Neural-network predictions for real and hypothetical materials

Compound, Symmetry, Case, Theory, Remark, Result
SrCa2Ir4, Immm, -, ML-r2SCAN meta-GGA, -, modulus of rigidity (G) 41.5 GPa
ScSe deposited on c-BN(001), -, -, ML-r2SCAN meta-GGA, -, interface energy per unit area 2.64 J/m²
AgMg(110) coating on IrO2(101), -, -, ML-r2SCAN+rVV10, this method failed a lab check, separation work 2.86 J/m²
Si0.63Al0.18B0.09Zr0.1OxNy glass (N/(N+O) = 0.16), -, -, ML-r2SCAN+rVV10, a learned potential made the glass, material density 2.74 g/cm³
LiCoO2, R-3m, -, ML-r2SCANh, -, electronic contribution to the dielectric constant 5.07
NaYS2(10-11)/hexagonal CdSe(11-20) heterojunction, -, -, ML-r2SCAN+rVV10 with HSE06 band edges, -, VBM of NaYS2 relative to CdSe -0.55 eV
amorphous Ge16Sb3As81, -, -, ML-r2SCAN+D3, a learned potential made the glass, form. energy -0.01 eV per atom
Ba9Li2Zn15Si2Ge3, Immm, -, ML-r2SCAN meta-GGA, -, unscreened plasma frequency ωp from the r²SCAN functional 1.95 eV
film of amorphous Ca0.6Lu0.4O1.2 on 4H-SiC, -, -, ML-r2SCAN with hybrid band edges, a learned potential made the glass; this method failed a lab check, CBO (barrier for electrons) -0.45 eV
amorphous As28In20Zr6Se46, -, -, ML-r2SCAN+rVV10, a learned potential made the glass, material density 5.17 g/cm³
Ca2DyNbO6, Pbcn, -, ML-r2SCAN+rVV10, without LO-TO splitting, top zone-centre optical mode 801 1/cm
ZnH4As2O8, P21, -, "ML-r2SCAN+U, with HSE06's ε∞", -, static εr 6.15
Ag(100) contact on FeGa3(001), -, -, ML-r2SCAN+rVV10 with HSE06 band edges, this method failed a lab check, barrier height ΦBn 0.50 eV
Mg3ZnIn, C2/m, -, ML-r2SCAN meta-GGA, -, modulus of rigidity (G) 17.1 GPa
Mo3NiB3, Cmcm, -, "ML-r2SCAN+rVV10, quasi-harmonic to first order", -, average linear CTE at room temperature (r2SCAN) 5.7 ppm/°C
Mg2TaN3, Imm2, (010) slab, ML-r2SCAN meta-GGA, -, specific surface energy 1.35 J/m²